Estimated by a model fitted to DFT

Rh(110) [Fm3̄m]/Ta₂C(011̄1) [P3̄m1]; ML-estimated r2SCAN+rVV10; work per unit area to separate the interface into two free surfaces 4.71 J m-2
HfN(100) [Fm3̄m]/La₂SiO₅(010) [P2₁/c]; ML-estimated r2SCAN+rVV10 (remark: this method failed a lab check: work of separation); work per unit area to separate the interface into two free surfaces 1.28 J m-2
NaMgF₃(001) [Pnma]/CaF₂(110) [Fm3̄m]; ML-estimated r2SCAN+rVV10; work per unit area to separate the interface into two free surfaces 0.77 J m-2
ThCl₄(100) [I4₁/amd]/Ag₂BaS₂(0001) [P3̄m1]; ML-estimated r2SCAN+rVV10; work per unit area to separate the interface into two free surfaces 0.2 J m-2
Pm-3m TiRe(110) on C2/m BaBiO3(10-1); ML-estimated r2SCAN+rVV10 (remark: this method failed a lab check: work of separation); work per unit area to separate the interface into two free surfaces 3.89 J m-2
NbC(100) [Fm3̄m]/Rb₂SnCl₆(100) [Fm3̄m]; ML-estimated r2SCAN+rVV10 (remark: this method failed a lab check: work of separation); work per unit area to separate the interface into two free surfaces 0.31 J m-2
P21/m PbTi3O7(100) on I4/mmm RbAgO(110); ML-estimated r2SCAN+rVV10; work per unit area to separate the interface into two free surfaces 0.81 J m-2
Fm-3m CdF2(110) on C2/c GdNbO4(010); ML-estimated r2SCAN+rVV10; work per unit area to separate the interface into two free surfaces 1.01 J m-2
KMgF₃(100) [Pm3̄m]/KZnF₃(110) [Pm3̄m]; ML-estimated r2SCAN+rVV10; work per unit area to separate the interface into two free surfaces 0.62 J m-2
Ba₂ZnO₃(001) [C2/c]/LaOBr(001) [P4/nmm]; ML-estimated r2SCAN+rVV10; work per unit area to separate the interface into two free surfaces 0.36 J m-2
PrCd(100) [Pm3̄m]/Ir₂P(100) [Fm3̄m]; ML-estimated r2SCAN+rVV10; work per unit area to separate the interface into two free surfaces 4.74 J m-2
Cmcm Pd3Te2(010) on P6/mmm ScB2(0001); ML-estimated r2SCAN+rVV10; work per unit area to separate the interface into two free surfaces 3.3 J m-2
VTc(111) [Pm3̄m]/Li(110) [Im3̄m]; ML-estimated r2SCAN+rVV10; work per unit area to separate the interface into two free surfaces 2.43 J m-2
P63/mmc InGaO3(0001) on Fm-3m ThO2(111); ML-estimated r2SCAN+rVV10; work per unit area to separate the interface into two free surfaces 1.38 J m-2
CoAl(100) [Pm3̄m]/KHoS₂(0001) [R3̄m]; ML-estimated r2SCAN+rVV10 (remark: this method failed a lab check: work of separation); work per unit area to separate the interface into two free surfaces 0.5 J m-2
I4/mmm In(001) on P4/mmm TlAlF4(001); ML-estimated r2SCAN+rVV10 (remark: this method failed a lab check: work of separation); work per unit area to separate the interface into two free surfaces 0.24 J m-2